Estimated by a model fitted to DFT

With ML-HSE06, we obtain for S migration by the interstitial mechanism in ZnTe [F-43m] (zinc-blende, charge -2) a migration barrier of 1.28 eV.

With ML-predicted HSE06, we obtain for diffusing W interstitials with charge +1 in SiC (4H) a migration barrier of 2.78 eV.

With ML-estimated r2SCAN, we obtain for interstitially diffusing N in the -1 charge state in Y2O3 [Ia-3] (bixbyite) an activation energy for migration of 1.44 eV.

With ML-r2SCAN, we obtain for Fe interstitial [+1] in MgO (rock-salt) a migration energy of 0.29 eV.

With surrogate r2SCAN, we obtain for the 0 state of interstitially diffusing P in zinc-blende GaAs a migration barrier of 0.7 eV.

With estimated r2SCAN, we obtain for mobile interstitial He with charge 0 in ZrO2 (tetragonal) a migration barrier of 1.29 eV.

With surrogate r2SCAN, we obtain for mobile interstitial Mo in charge state +2 in BAs (zinc-blende) a migration barrier of 2.35 eV.

With surrogate r2SCAN, we obtain for Fe(i) [+1] in HfO2 (monoclinic) a migration barrier of 2.86 eV.